Task: estimate the ML-r²SCAN result for monoclinic BCGaMn12Zr3 (Cm).
Answer: estimated electronic band gap 0.00 eV

Q: What does ML-r²SCAN+rVV10 with HSE06 band edges give for S on Mg's site in Mg3Te2S (Cc) (remark: further charges may be stable)?
A: The (0/1+) charge transition level above the VBM is 0.73 eV.